| Compound | Method | Interface energy [J/m²] |
|---|---|---|
| Lu3Si5 on InGaP2(001) | ML-r2SCAN | -0.12 |
| ZrSi2 on InP(001) | ML-r2SCAN | -0.19 |
| film of NiSi$_2$ on GaN(10$\bar{1}$0) | ML-r2SCAN | 1.31 |
| film of NbS on Si(110), with Li segregation | ML-r2SCAN | 0.29 |
| LaGa2 on AlGaSb2(001) | ML-r2SCAN | 0.17 |
| film of CrB on ZnS(001) | ML-r2SCAN | 2.31 |
| film of Ru$_2$B$_3$ on Ga$_2$AsSb(001) | ML-r2SCAN | 1.17 |
| film of ZrAg on CdTe(110) | ML-r2SCAN | -0.02 |
| film of ErPt$_2$ on β-Ga$_2$O$_3$(001) | ML-r2SCAN | -1.01 |
| film of Ni$_2$In$_3$ on Ge(001) | ML-r2SCAN | 0.84 |
| film of LaTe on Ga$_2$AsSb(001) | ML-r2SCAN | 0.05 |
| film of InP$_3$ on AlGaSb$_2$(110) | ML-r2SCAN | 0.61 |